# Values estimated by a neural network (not simulated directly)

Ac5La10Mo3N21 [P1]
functional: an ML model of an optimally tuned hybrid with spin-orbit coupling
estimated band gap: 2.0 eV